These calculated values have been blurred a little, so none is exact.

Modelling v_Ge-mediated Ga_Ge diffusion in rutile GeO₂ (5- charge state) (remark: The guest and the vacancy have formal charges of one sign, so they may repel, and be kept together only by the definition) with approximate DFT-r2SCAN, one finds that the upper bound on the migration barrier (within the (1 1 0) plane) is 3.0 eV.
In the case of a Te–Au defect pair (Te_Si–Au_Si) in Si, the binding energy (positive if they attract) (between neutral defects) from approximate DFT-HSE06 is 2.11 eV.
Density functional theory with approximate DFT-r2SCAN puts the upper bound on the migration barrier (within the (1 0 0) plane) for v_O-mediated F_O diffusion in β-Ga₂O₃ (3+ charge state) (remark: The guest and the vacancy have formal charges of one sign, so they may repel, and be kept together only by the definition) at 1.48 eV.
The approximate DFT-r2SCAN prediction for the unrelaxed work of separation of the Hf₃Ta–amorphous Al₂O₃ interface (remark: a learned potential made the glass) is 3.2 J/m².
